Calculated results with some random noise added

Formula  Case  Method  Remark  Binding energy (positive if they attract) (F_O(0) + S_O(-1) → F_O–S_O(-1)) [eV]
monoclinic HfO2  F on O's site next to S on O's site  approximate HSE06  a level of F_O–S_O may be missing  0.89